Estimates, from a fitted model

Table. ML-estimated thermal conductivity κ [W/(cm K)].
Ba0.5Sr0.5F2: 0.0356
YAgO0.01Se1.99 (P212121, No. 19): 0.0083
Ag3NbS3.88Se0.12 (P-43m, No. 215): 0.0100
Li2GeS3: 0.0423
ScAgOSe: 0.0148
Zr0.09Ti0.91CoSb: 0.152
Fm-3m Rb5NCl2: 0.0075
YMn2Bi2 (P-3m1, No. 164): 0.0331
Tl9SbO6: 0.0079
K5Zn2AsP2: 0.0134
CrAs2: 0.064
Sc0.24Ti2.76N1.29: 0.196
Ba2Zn2P3: 0.0150
Ag3NbS3.95Se0.05: 0.0094
CaSc6Ni10: 0.198
Zr0.78Ti0.22CoSb: 0.116